1. ordered Mg0.8Zn0.2S (C2/m): ML-r²SCAN shifted to the HSE06 gap Abbe number (νd) 22.5
2. CrF6KMn (P-31c): ML-r²SCAN+U shifted to the HSE06 gap Abbe number (νd) 61.2
3. AtLaO (P4/nmm): ML-r²SCAN+rVV10 shifted to the HSE06 gap Abbe number (νd) 19.7
4. At2O15S4 (P2_1/c): ML-r²SCAN+rVV10 shifted to the HSE06 gap Abbe number (νd) 27.4
5. Ag2F7FeNi (Imma): ML-r²SCAN+U shifted to the HSE06 gap Abbe number (νd) 21.0
6. AgAlBr12GdNa3Rb2 (C2): ML-r²SCAN+rVV10 shifted to the HSE06 gap Abbe number (νd) 41.2
7. FeHNaO5S (P2/c): ML-r²SCAN+U shifted to the HSE06 gap Abbe number (νd) 58.4
8. RaTiN2 (P4/nmm): ML-r²SCAN+rVV10 shifted to the HSE06 gap Abbe number (νd) 10.2